Neural-network predictions for real and hypothetical materials (not first-principles results).

W₂Al₂NbTaO₁₄ [#164] was studied in ML-HSE06, where its electronic permittivity equals 3.36. VNbRb₆Se₈ [#100] was studied in ML-r2SCAN and r2SCAN+rVV10, where its electronic permittivity equals 4.08. Within ML-HSE06, on the structure from r2SCANh, VHgAgO₄ [#5] is found to have an electronic permittivity in HSE06 of 4.42. Gd₂Lu₄O₉ [#43] was studied in ML-HSE06, where its electronic permittivity equals 3.69. AuTaO4 [Cmmm] was studied in ML-HSE06, where its electronic permittivity equals 5.40. Within ML-r²SCAN, HfCu₄S₄ [#121] is found to have an electronic permittivity of 7.48. Within ML-r²SCAN, In3AsO7 [C2221] is found to have an electronic permittivity of 4.56. TiCr₂O₈ [#12] was studied in ML-HSE06, on the structure from r2SCAN+rVV10, where its electronic permittivity in HSE06 equals 4.90. Ba₂Rb₂Te₃ [#139] was studied in ML-r²SCAN, where its electronic permittivity by r2SCAN equals 4.28. YBaKS₃ [#12] was studied in ML-HSE06, where its electronic permittivity equals 4.36. Within ML-HSE06, BeAgCa₂F₈ [#2] is found to have an electronic permittivity of 2.30. Within ML-r2SCAN and r2SCAN+rVV10, Lu₂Na₃Cl₉ [#167] is found to have an electronic permittivity of 2.69. Ir₃CrNa₄S₈ [#166] was studied in ML-HSE06, where its electronic permittivity equals 7.22. K2LiSi4P5Se2 [Cmc21] was studied in ML-r²SCAN, where its electronic permittivity by r2SCAN equals 6.11. Ti₄Mg₃BaSi₁₂O₃₆ [#188] was studied in ML-HSE06, on the structure from r2SCANh, where its electronic permittivity in HSE06 equals 2.85. RbNa3F10 [Pmma] was studied in ML-HSE06, where its electronic permittivity equals 2.17.